Surrogate-model predictions

At the ML-predicted r2SCAN+rVV10 level, an orthorhombic Pd$_{7}$Se$_{4}$(010)/marcasite-type CuSe$_{2}$(010) stack shows a work of separation W$_{sep}$ of 1.33 J m-2.

According to ML-predicted r2SCAN+rVV10, a bcc W(111)/rock-salt HoS(100) stack has a work of separation W$_{sep}$ of 2.41 J m-2.

At the ML-predicted r2SCAN+rVV10 level, P-43m Cu3TaS4(110) on P2/c YTaO4(001) shows a work of separation W$_{sep}$ of 0.76 J m-2.

At the ML-predicted r2SCAN+rVV10 level, a tetragonal V$_{8}$N(100)/tetragonal YSi$_{2}$(001) stack shows a work of separation W$_{sep}$ of 4.01 J m-2.

At the ML-predicted r2SCAN+rVV10 level, a tetragonal Dy$_{2}$O$_{2}$Te(103)/tetragonal InGaAs$_{2}$(100) [zincblende (110)] stack shows a work of separation W$_{sep}$ of 0.65 J m-2.

At the ML-predicted r2SCAN+rVV10 level, Ni(001) on BaWO4(001) (scheelite structure) (remark: this method failed a lab check: a work of adhesion's change between two substrates) shows a work of separation W$_{sep}$ of 1 J m-2.

At the ML-predicted r2SCAN+rVV10 level, CaMoO4(001) on top of BaSnF6(10-10) shows a work of separation W$_{sep}$ of 0.7 J m-2.

At the ML-predicted r2SCAN+rVV10 level, a tetragonal FePt(101)/cubic LaH$_{2}$(111) stack shows a work of separation W$_{sep}$ of 2.55 J m-2.

At the ML-predicted r2SCAN+rVV10 level, a hexagonal C(0001)/tetragonal CuGaS$_{2}$(110) stack (remark: this method failed a lab check: work of separation) shows a work of separation W$_{sep}$ of 0.26 J m-2.

At the ML-predicted r2SCAN+rVV10 level, a C15 PrMg$_{2}$(111)/cubic ZnGa$_{2}$O$_{4}$(111) stack (remark: this method failed a lab check: work of separation) shows a work of separation W$_{sep}$ of 3.32 J m-2.

At the ML-predicted r2SCAN+rVV10 level, a hexagonal Sc$_{5}$Ge$_{3}$(10$\bar{1}$0)/cubic Ge(110) stack (remark: this method failed a lab check: work of separation) shows a work of separation W$_{sep}$ of 2.73 J m-2.

According to ML-predicted r2SCAN+rVV10, Nb(110) on top of N-terminated ε-Fe2N-structured Ta$_{2}$N(0001) (remark: this method has passed no lab check, and failed one on pairs that react) has a work of separation W$_{sep}$ of 4.76 J m-2.

According to ML-predicted r2SCAN+rVV10, a cubic LaB$_{6}$(111)/CsCl-type YbIn(111) stack has a work of separation W$_{sep}$ of 1.63 J m-2.

According to ML-predicted r2SCAN+rVV10, an α-Pt$_{2}$Si(100)/zinc-blende BeTe(110) stack (remark: this method failed a lab check: work of separation) has a work of separation W$_{sep}$ of 1.13 J m-2.

At the ML-predicted r2SCAN+rVV10 level, an orthorhombic FeAl$_{6}$(001)/tetragonal Ti$_{5}$Se$_{4}$(100) stack shows a work of separation W$_{sep}$ of 1.26 J m-2.

At the ML-predicted r2SCAN+rVV10 level, a tetragonal InBi(001)/rock-salt LaBi(100) stack shows a work of separation W$_{sep}$ of 0.64 J m-2.

According to ML-predicted r2SCAN+rVV10, a rock-salt NaI(110)/chalcopyrite CuInTe$_{2}$(110) stack has a work of separation W$_{sep}$ of 0.47 J m-2.

At the ML-predicted r2SCAN+rVV10 level, P63/mmc NiSb(10-10) on P21/m HfSe3(10-1) (remark: this method failed a lab check: work of separation) shows a work of separation W$_{sep}$ of 0.55 J m-2.

According to ML-predicted r2SCAN+rVV10, a tetragonal Pt$_{3}$Ge(101)/monoclinic Pd$_{5}$B$_{2}$(100) stack has a work of separation W$_{sep}$ of 3.13 J m-2.

According to ML-predicted r2SCAN+rVV10, V(110) on top of N-terminated antiperovskite-structured Ti$_{3}$AlN(111) (remark: this method has passed no lab check, and failed one on pairs that react) has a work of separation W$_{sep}$ of 5.06 J m-2.

According to ML-predicted r2SCAN+rVV10, R-3m As(0001) on R-3m AgInO2(01-12) (remark: this method failed a lab check: work of separation) has a work of separation W$_{sep}$ of 0.65 J m-2.

At the ML-predicted r2SCAN+rVV10 level, a cubic MgAg(111)/MoSi2-type OsAl$_{2}$(101) stack (remark: this method failed a lab check: work of separation) shows a work of separation W$_{sep}$ of 2.56 J m-2.

According to ML-predicted r2SCAN+rVV10, a rhombohedral CaCO$_{3}$(0001)/hexagonal Na$_{3}$P(10$\bar{1}$0) stack has a work of separation W$_{sep}$ of 0.7 J m-2.

According to ML-predicted r2SCAN+rVV10, a rhombohedral La$_{4}$Ti$_{3}$O$_{12}$(10$\bar{1}$4)/olivine-type BeAl$_{2}$O$_{4}$(101) stack has a work of separation W$_{sep}$ of 1.97 J m-2.

At the ML-predicted r2SCAN+rVV10 level, a M'-GdTaO$_{4}$(001)/scheelite CaWO$_{4}$(001) stack shows a work of separation W$_{sep}$ of 2.03 J m-2.

According to ML-predicted r2SCAN+rVV10, a cubic LuS(100)/cubic SrS(100) stack (remark: this method failed a lab check: work of separation) has a work of separation W$_{sep}$ of 0.45 J m-2.

According to ML-predicted r2SCAN+rVV10, Mo(110) on top of fluorite-structured CoSi$_{2}$(110) (remark: this method has passed no lab check, and failed one on pairs that react) has a work of separation W$_{sep}$ of 4.4 J m-2.

According to ML-predicted r2SCAN+rVV10, Pm-3m TaIr3(111) on Fd-3m YIr2(111) has a work of separation W$_{sep}$ of 4.53 J m-2.

At the ML-predicted r2SCAN+rVV10 level, an orthorhombic Sc$_{2}$Te$_{3}$(001)/monoclinic Y$_{2}$Si$_{2}$O$_{7}$(010) stack shows a work of separation W$_{sep}$ of 0.88 J m-2.

At the ML-predicted r2SCAN+rVV10 level, a hexagonal Nb$_{3}$Se$_{4}$(10$\bar{1}$0)/orthorhombic antiperovskite Sr$_{3}$SiO(100) stack (remark: this method failed a lab check: work of separation) shows a work of separation W$_{sep}$ of 1.19 J m-2.

At the ML-predicted r2SCAN+rVV10 level, P4/mmm MnGa(001) on Fm-3m Yb(100) shows a work of separation W$_{sep}$ of 2.3 J m-2.

According to ML-predicted r2SCAN+rVV10, Sb(0001) on top of ZrO$_{2}$(100) (polar orthorhombic hafnia type) (remark: this method failed a lab check: a work of adhesion's change between two substrates) has a work of separation W$_{sep}$ of 0.36 J m-2.